Machine-learning estimates, not calculations

| compound | symmetry | system | method | remark | result |
|---|---|---|---|---|---|
| BN | F-43m | nearest-neighbour configuration of the Ni interstitial and a single Cl atom replacing N | ML-predicted HSE06 | shallow levels aren't counted | transition level above valence band (+3/+2) 1.26 eV |
| α-Al2O3 | - | first-neighbour pair formed by Ti on the Al sublattice and In on the Al sublattice | estimated HSE06 | - | reaction energy gain for In_Al(0) + Ti_Al(-1) → In_Al–Ti_Al(-1) 0.2 eV |
| β-Si3N4 | - | Ag_Si-V_Si complex | ML-HSE06 | - | neutral binding energy 2.45 eV |
| polar orthorhombic HfO2 | - | single Co interstitial immediately neighbouring a single Zr atom replacing Hf | ML-estimated HSE06 | shallow levels aren't counted | transition level above valence band (+2/+1) 2.81 eV |
| Ir | Fm-3m | rhenium migration by the vacancy mechanism, fcc, on Ir's site, paired with a vacancy of Ir | ML-predicted r2SCAN | - | kinetic barrier to long-range diffusion 2.69 eV |
| beta-Ga2O3 | - | Mo on the Ga site beside F at an O site | ML-predicted HSE06 | - | energy lowering upon pairing, F_O(+1) + Mo_Ga(+1) → F_O–Mo_Ga(+2) -0.49 eV |
| wurtzite GaN | P63mc | N_i defect and a single Cl atom replacing N side by side | ML-predicted HSE06 | - | binding energy associated with Cl_N(+2) + N_i(+1) → Cl_N–N_i(+3) -2.45 eV |
| bulk 2H-WS2 | - | +2 state of Be on interstitial sites | surrogate HSE06 | - | diffusion barrier 0.67 eV |
| diamond | - | interstitial Cl next to interstitial H | surrogate HSE06 | - | binding energy in the neutral charge state 2.97 eV |
| litharge-type SnO | - | mobile interstitial Zr carrying total charge +2 | surrogate r2SCAN | - | activation energy for migration 0.91 eV |
| 4H-SiC | P63mc | Na substituting for Si beside Ga substituting for Si | ML-predicted HSE06 | - | energy released by the reaction Ga_Si(0) + Na_Si(+1) → Ga_Si–Na_Si(+1) 0.42 eV |
| quartz-type GeO2 | - | Na_i interstitial beside a Mg_Ge substitution | ML-estimated HSE06 | shallow levels aren't counted | +1/0 thermodynamic level (from VBM) 1.86 eV |
| cuprite Cu2O | - | Ti_int with charge +2 | ML-estimated r2SCAN | - | diffusion barrier 0.44 eV |
| monoclinic ZrO2 | - | Zn at a Zr site next to a missing O atom | ML-estimated HSE06 | shallow levels aren't counted | +2/0 thermodynamic level (from VBM) 0.89 eV |
| α-quartz SiO2 | - | substitutional Zr on the Si site immediately neighbouring Be on the Si sublattice | ML-predicted HSE06 | - | binding energy (positive if they attract) (Be_Si(0) + Zr_Si(0) → Be_Si–Zr_Si(0)) 1.2 eV |
| zinc-blende AlAs | - | N in interstitial configuration, q = +1 | estimated HSE06 | - | migration barrier 1.8 eV |
| zinc-blende ZnTe | - | nearest-neighbour configuration of the N_Te substitutional defect and Lu at a site normally held by Zn | ML-estimated HSE06 | - | charge-conserving binding energy for Lu_Zn(+1) + N_Te(-1) → Lu_Zn–N_Te(0) 0.81 eV |
| hafnon, HfSiO4 | - | Cl on O's site next to K on Si's site | ML-HSE06 | shallow levels aren't counted | -2/-3 level, VBM-referenced 6.86 eV |
| bixbyite In2O3 | - | Ca on In's site next to interstitial F | estimated HSE06 | shallow levels aren't counted | ε(-1/-2) above the valence band maximum 1.56 eV |
| ZrSiO4 | I41/amd | Cu on Zr's site next to interstitial vanadium (V, which isn't a vacancy) | ML-estimated DFT-HSE06 | - | binding energy for neutral defects (energy released on pairing) 9.49 eV |
| HfZrO4 | Pc | Sc-on-Hf substitution and Ge on the Zr sublattice side by side, an ordered alloy | estimated HSE06 | - | binding energy (positive if they attract) (Fermi level at the host's own trapped hole's level) 0.14 eV |
| SiGe, ordered as zinc blende (the real alloy is random) | - | Co_i [0] | ML-estimated r2SCAN | - | migration barrier 0.42 eV |
| AlN | - | Mo atom at an interstitial site, q = +1, wurtzite | ML-HSE06 | - | migration barrier 2.07 eV |
| zinc-blende GaSb | - | complex of magnesium on the gallium site and zinc substituting for gallium | estimated HSE06 | shallow levels aren't counted | position of the -1/-2 level above the VBM 0.18 eV |